SnSiVO$_6$ (P4$_2$nm, No. 102) (300 K) was studied in ML-r²SCAN+U, where its phonon thermal conductivity of the isotopically pure crystal equals 16.3 W m⁻¹ K⁻¹.
PbGe$_3$O$_8$(201) surface (P2/m, No. 10) was studied in ML-r²SCAN+rVV10, where its valence band maximum below the vacuum level equals 7.90 eV.
a Fd$\bar{3}$m NdMg$_2$(100) contact on F$\bar{4}$3m GaAs(100) was studied in ML-r²SCAN+rVV10 with HSE06 band edges (remark: this method failed a lab check; 4f levels left out), where its φ$_{Bn}$ equals 0.67 eV.
yttrium cobalt titanium carbide (Y$_2$Co$_2$Ti$_2$C) (C2/m, No. 12) was studied in ML-DFT (r2SCAN), where its plasma frequency ω$_p$ equals 2.33 eV.
Within ML-DFT (r2SCAN), AlYO$_2$S (P4mm, No. 99) is found to have a formation energy from the elements of -3.07 eV per atom.
Within ML-hybrid DFT (HSE06), cesium bismuth tungsten oxide (CsBiW$_2$O$_8$) (C2/c, No. 15) is found to have a static relative permittivity of 27.0.
Within ML-DFT (r2SCAN), lanthanum palladium gallium antimonide (LaPd$_2$GaSb) (P4/nmm, No. 129) is found to have a plasma frequency ω$_p$ of 4.31 eV.
Within ML-DFT (r2SCAN), amorphous La64P29Cu7 (remark: a learned potential made the glass; the modulus is about 15% above a fully relaxed glass's) is found to have an E-modulus of 44.4 GPa.
A (01$\bar{1}$5) slab of sodium indium tin sulfide (Na$_3$In$_3$SnS$_8$) (R$\bar{3}$m, No. 166) was studied in ML-DFT (r2SCAN), where its surface energy γ equals 0.39 J/m².
Within ML-r²SCAN+rVV10, amorphous Ga$_{0.61}$O$_{0.2}$C$_{0.11}$Cl$_{0.08}$ (density 2.172 g/cm³) (remark: a learned potential made the glass) is found to have an E-modulus of 96 GPa.
indium hafnium zirconium sulfide (InHf$_2$ZrS$_6$) (P$\bar{3}$1m, No. 162) was studied in ML-r²SCAN+rVV10, where its formation energy from the elements equals -1.61 eV per atom.
Within an ML model of a dielectric-dependent hybrid + spin-orbit coupling, the junction between β-In$_{0.5}$Ga$_{1.5}$O$_3$ and β-AlGaO$_3$ (substrate: β-Al$_{0.5}$In$_{0.5}$GaO$_3$(010)) (remark: this method failed a lab check) is found to have an E$_c$(β-AlGaO$_3$) - E$_c$(β-In$_{0.5}$Ga$_{1.5}$O$_3$) of 1.35 eV.
Within ML-r²SCAN+D3, amorphous Te$_{0.69}$Ge$_{0.14}$Si$_{0.13}$As$_{0.04}$ (remark: a learned potential made the glass) is found to have a predicted bandgap without tail states of 1.04 eV.
SnCuTeO$_6$ (C2/c, No. 15) was studied in ML-DFT (r2SCAN), where its average electron effective mass equals 6.4 mₑ.
Within ML-r²SCAN+rVV10, C$_3$H$_{18}$ClLaNO$_{13}$P$_3$ (Cc, No. 9) is found to have an average electron effective mass of 11.3 mₑ.
intermetallic BaRh$_4$ (Ccce, No. 68) was studied in ML-PBEsol + spin-orbit coupling, where its resistivity ρ at 300 K equals 64 μΩ cm.
Within ML-r²SCAN+rVV10, a film of Pnma TiSi(110) on I4/mmm XeF$_2$(101) (remark: this method failed a lab check) is found to have a separation work of 3.60 J/m².
Within ML-DFT (r2SCAN), a (110) slab of tantalum iron silicide (TaFeSi$_4$) (P4/mmm, No. 123) is found to have a WF of 4.41 eV.
CsKGa2O4 (Pbca) was studied in ML-r²SCAN+rVV10, where its effective mass of a hole (m*$_h$) equals 9.9 mₑ.
Within ML-r²SCAN+rVV10, the (100) surface of K2UHfN4 (P2/m) is found to have a valence band maximum below the vacuum level of 1.44 eV.
Sc3Pd4Ag (R-3m) was studied in ML-DFT (r2SCAN), where its B$_0$ equals 123 GPa.
Within ML-r²SCAN+rVV10, Im-3 IrP3(100) on Pnma SrZnO2(001) (remark: this method failed a lab check) is found to have a separation work of 1.58 J/m².
PbBGaO$_4$ (P2$_1$, No. 4) was studied in ML-r²SCAN+rVV10, where its average electron effective mass equals 1.02 mₑ.
Within ML-r²SCAN+rVV10 with HSE06 band edges, P63/mmc MoSe2(0001) on R-3m LaCuO2(01-12) is found to have an E$_v$(MoSe$_2$) - E$_v$(LaCuO$_2$) of 0.28 eV.
amorphous Sc$_{0.46}$Si$_{0.27}$Ta$_{0.27}$O$_{1.91}$ was studied in an ML model of a learned potential, where its ρ$_{mass}$ equals 4.61 g/cm³.
Within ML-r²SCAN+rVV10 with HSE06 band edges, a Pm$\bar{3}$m RuAl(110) contact on F$\bar{4}$3m LuNiSb(110) (remark: this method failed a lab check) is found to have a φ$_{Bn}$ of 0.19 eV.
Within ML-DFT (r2SCAN), Ti$_2$Cu$_3$ on an AlN(000$\bar{1}$) substrate is found to have an interfacial energy γ of 1.84 J/m².
Within ML-r²SCAN+rVV10, amorphous Ti$_{0.54}$B$_{0.28}$Zr$_{0.18}$O$_{1.86}$ (remark: a learned potential made the glass) is found to have an E-modulus of 106 GPa.
Cl on Se's site in Cu3POSe3 (Cm) (in the growth that favours it most) was studied in ML-r²SCAN with HSE06 band edges (remark: further charges may be stable), where its formation energy with the Fermi level at midgap equals 0.93 eV.
Within ML-r²SCAN+rVV10 with HSE06 band edges, vanadium on the Cu site in stannite-type SnHgCu$_2$Te$_4$ (remark: further charges may be stable) is found to have a (0/+) defect level above the top of the valence band of 0.35 eV.
Within an ML model of a dielectric-dependent hybrid + spin-orbit coupling, the junction between PbHf$_{0.75}$Sn$_{0.25}$O$_3$ and LaSc$_{0.5}$Lu$_{0.5}$O$_3$ (substrate: SrTiO$_3$(001)) (remark: this method failed a lab check) is found to have an E$_c$(LaSc$_{0.5}$Lu$_{0.5}$O$_3$) - E$_c$(PbHf$_{0.75}$Sn$_{0.25}$O$_3$) of 2.92 eV.
DyFe3(BO3)4 (P3121) was studied in ML-r²SCAN+U (remark: without LO-TO splitting), where its highest Γ-point phonon frequency equals 1327 cm-1.